ML estimates for known or invented materials.

Calculations on the Zn–Lu antisite pair in lutetium zinc oxide Lu2Zn2O5 (C2/c) (charge: 0) with ML-r²SCAN yield a close anti-site pair energy of 1.19 eV.